{"compound": "LaOF", "space_group": "P4/nmm", "system": "(001) surface, from the bulk band edges", "method": "ML-r²SCAN", "ionization potential [eV]": 6.79}
{"compound": "(241) foordite tin niobate surface", "system": "from the bulk band edges", "method": "ML-HSE", "ionization potential [eV]": 6.71}
{"compound": "Sr8Sb4H2O", "space_group": "I4/mmm", "system": "(116) surface, from the bulk band edges", "method": "ML-HSE", "ionization potential [eV]": 3.35}
{"compound": "(0001) BaBiAsO6 surface", "space_group": "P312, No. 149", "system": "from the bulk band edges", "method": "ML-r²SCAN", "ionization potential [eV]": 4.54}
{"compound": "(010) Rb2LiYSb2 surface", "space_group": "Ibam, No. 72", "system": "from the bulk band edges", "method": "ML-HSE", "ionization potential [eV]": 2.33}
{"compound": "PtAs2", "space_group": "P21/c", "system": "(110) surface, from the bulk band edges", "method": "ML-r²SCAN", "ionization potential [eV]": 5.11}
{"compound": "Nd2As4O9", "space_group": "P-1", "system": "(104) surface, from the bulk band edges", "method": "ML-HSE", "remark": "4f levels left out", "ionization potential [eV]": 6.52}
{"compound": "Sc2O2(O2)", "space_group": "C2/m, No. 12", "system": "(201) slab, from the bulk band edges", "method": "ML-r²SCAN", "ionization potential [eV]": 6.34}
{"compound": "SrAl(BO3)F2", "space_group": "P-62c", "system": "(10-12) surface, from the bulk band edges", "method": "ML-r²SCAN", "ionization potential [eV]": 8.14}
{"compound": "(100) Ca2OF5 surface", "space_group": "C2/m, No. 12", "system": "from the bulk band edges", "method": "ML-r²SCAN", "ionization potential [eV]": 7.68}
{"compound": "(11-2) Ra2AcNbO6 surface", "space_group": "C2/m, No. 12", "system": "from the bulk band edges", "method": "ML-HSE", "ionization potential [eV]": 5.95}
{"compound": "(001) Mg4HgS5 surface", "space_group": "I-4m2, No. 119", "system": "from the bulk band edges", "method": "ML-r²SCAN", "ionization potential [eV]": 6.23}
{"compound": "(10-1) RbGdSe2 surface", "space_group": "P21, No. 4", "system": "from the bulk band edges", "method": "ML-HSE", "ionization potential [eV]": 4.96}
{"compound": "AlP (aluminum monophosphide)", "space_group": "F-43m, No. 216", "system": "(110) slab, from the bulk band edges", "method": "ML-HSE", "ionization potential [eV]": 6.19}
{"compound": "(001) Sr5As2S2 surface", "space_group": "P-4m2, No. 115", "system": "from the bulk band edges", "method": "ML-HSE", "ionization potential [eV]": 3.32}
{"compound": "(310) (VO)2F4·3H2O surface", "space_group": "C2/c, No. 15", "system": "from the bulk band edges", "method": "ML-HSE", "ionization potential [eV]": 7.69}